formula; symmetry; functional; result
Zn0.75Mg0.25Te/Hg0.0625Cd0.9375Se on InAs(001); -; ML-HSE06+SOC; estimated band gap of the first layer 2.2 eV
Pd5InAl4; No. 123; ML-r2SCAN; v_m 2.8 km s⁻¹